Values estimated by a neural network for known or invented materials (not first-principles results):

According to ML-r2SCAN+rVV10, BaSnS2 (Pmc21) has an effective mass of holes of 0.56 m_e.

According to ML-r2SCAN+rVV10, quasi-harmonic to first order, Tm13Tl2 (C2/m) has a mean linear thermal expansion coefficient at 300 K from r2SCAN of 10.0 ×10⁻⁶ K⁻¹.

According to ML-r2SCAN+rVV10, a-SiMgBON (18.9 at.% Si, 15.2 at.% Mg, 7 at.% B, 50.1 at.% O and 8.8 at.% N) (remark: a learned potential made the glass) has a density (d) of 2.64 g/cm³.

At the ML-r2SCAN+rVV10 level, a-Si-S-Te-In (29 at.% S, 23 at.% Te and 10 at.% In, balance Si) (remark: a learned potential made the glass) shows a modulus of elasticity in tension of 29.3 GPa.

According to ML-r2SCAN, a (2 0 -1) slab of Sr3Zn (C2/m) has a workfunction of 2.64 eV.

At the ML-r2SCAN level, Hf4SnPN2 (P-6m2) shows a shear modulus G of 99 GPa.

At the ML-r2SCAN level, Cu8As (I4/mmm) shows a predicted energy gap of 0.00 eV.

At the ML-r2SCAN level, a (0 0 1) slab of Cr6Ba7As5 (P4mm) shows a surface formation energy of 0.25 J/m².

According to ML-HSE06, a vacancy on the H sublattice (V_H) in KH (potassium hydride) (Fm-3m) (remark: further charges may be stable) has a donor level (+1/0) above E_v of 2.87 eV.

According to ML-r2SCAN, NaI2F7 (P-1) has an effective mass of holes of 8.2 m_e.

At the ML-BEEF-vdW, on RPBE's structures level, a (0001) slab of ScB (scandium monoboride) (R-3m) shows an adsorption energy ΔE_ads of OH calculated with the BEEF-vdW functional of -2.69 eV.

According to ML-r2SCAN with HSE06 band edges, a Nb dopant on a Ti site (Nb_Ti) in K2TiO3 (potassium metatitanate) (Cmcm) (Δμ at the growth limit of lowest defect ΔH_f) (remark: further charges may be stable) has a formation energy for E_F in the middle of the band gap of -0.33 eV.

According to ML-r2SCAN+rVV10, the interface between Al(111) and LaAlO3(10−10) (remark: this method failed a lab check) has a work of separation of 0.99 J/m².

According to ML-r2SCAN, AgZr2Ni2Pd2Sb4 (Pm) has a predicted energy gap of 0.00 eV.

At the ML-HSE06 level, Fr2BaTa2O7 (I4/mmm) shows a predicted energy gap of 3.52 eV.

According to ML-r2SCAN on a learned potential's paths, O migration by the vacancy mechanism in Ta2NbGa3O12 (C2/m) (charge: -2, path: the easiest) has a migration energy of 1.07 eV.

At the ML-r2SCAN+rVV10 with HSE06 band edges level, the orthorhombic BaB2Se6(001)/tetragonal InGaP2(100) [zincblende (110)] interface shows a ΔE_v (film relative to the substrate) of -0.70 eV.

According to ML-r2SCAN+rVV10 with HSE06 band edges, the monoclinic HgCdO2(010)/tetragonal CuInSe2(110) interface, coincidence cell 2 has a ΔE_v (film relative to the substrate) of -1.25 eV.

At the ML-r2SCAN level, Zr36Ni22Ge4B (P-4m2) shows a formation energy of -0.46 eV atom⁻¹.

According to ML-r2SCAN, Sc4PtAl (C2/c) has a free-carrier plasma frequency of 2.00 eV.

According to ML-r2SCAN, Ba5Rh2Zn5 (C2/m) has a shear modulus G of 11.0 GPa.

At the ML-r2SCAN level, Al11O15N (P1) shows an ion-clamped dielectric constant of 3.05.

At the ML-r2SCAN+rVV10 level, K12Rb8Cu10Bi5As5 (Amm2) shows an electron effective mass m* of 0.44 m_e.

At the ML-r2SCAN+rVV10 level, amorphous tantalum magnesium oxide (Mg/(Ta+Mg) = 0.3) (remark: a learned potential made the glass) shows a modulus of elasticity in tension of 101 GPa.